Estimates, from a fitted model

Columns: ML-estimated bandgap [eV]; ML-estimated volume per atom [Å³]
Pb0.74Sn0.26Te0.6Se0.35S0.05 | 0.15 31
TaHgCsO₄ | 3.53 17.9
CdKSe₃Sm [Cmcm] | 2.41 29
Fe₂Te₂O₇ | 2.48 13.3
Mg₀.₈Zn₀.₂O | 6.04 9.4
Bi₂MnSm₃B₃S₁₃ | 1.70 21
SrLiInI6 | 2.72 39
Ge₃MgTa₂O₉ | 3.22 13.8